| Crystal | Symmetry | Case | Theory | Result |
|---|---|---|---|---|
| RaAuN | C2/m | - | ML-r²SCAN+rVV10 | states at Fermi level with spin-orbit coupling 0.180 per eV per atom |
| C12H18Br2 | P21/c | - | ML-r2SCAN | r2SCAN gap without the coupling 4.63 eV |
| monoclinic Pr₂ScAlO₆ | P2₁/c | - | ML-r2SCAN | electron density of states mass 1.59 m_e |
| orthorhombic Tc₂Mo₂CN₂ | Cmcm | - | ML-r2SCAN | Young's modulus 536 GPa |
| cubic CaBe₁₃ | Fm3̄c | - | ML-r2SCAN | Young's modulus 248 GPa |
| rhombohedral Ag₂ReBr₆ | R3̄ | - | ML-r²SCAN+rVV10 | hole mass (along c) 3.7 m_e |
| monoclinic Zn₄Fe₃NiW₄ | Cc | - | ML-r2SCAN | wavelength (dip in reflectance) 491 nm |
| orthorhombic MgSbO₂N | Pmc2₁ | - | ML-r2SCAN | widest phonon gap 12 cm-1 |
| CsInF4 | Pnma | - | ML-r²SCAN+U | isochoric specific heat at 298 K 0.410 J/(g K) |
| tetragonal Ca₂CuScO₃Se | P4/nmm | - | ML-r2SCAN | hole mass (in the ab plane) 0.81 m_e |
| trigonal CaNbSbO₆ | P3̄1c | - | ML-r²SCAN shifted to the HSE06 gap | onset of direct absorption at 1 per μm 4.73 eV |
| monoclinic Mg₂VN₃(001) surface | C2/c | - | ML-r2SCAN | predicted gap at face 0.66 eV |
| monoclinic ordered K₀.₄Na₀.₆Br | C2/m | - | ML-HSE06 | predicted band gap with spin-orbit coupling 5.22 eV |
| monoclinic C₇H₆N₄CuS₂ | P2₁/c | - | ML-r²SCAN+rVV10 | magnetic moment 0.014 μB/atom |
| triclinic Ba₂Se₃P | P1 | at 300 K | ML-r²SCAN+rVV10 | four phonon percent of heat carrying phonons scattering 10.9 |
| trigonal Nb₂VCuNi₁₄Pd₆ | P3̄1m | - | ML-r2SCAN | largest spin moment within a sphere 0.63 μB |